Crystal  Space group  Method  Result
VN/CdTe (110) contact  -  ML-r²SCAN  interfacial energy per unit area (γ_int) 0.87 J/m2
TaYCsB5O12  #14  ML-r²SCAN and r²SCAN+rVV10  low-frequency dielectric constant 7.9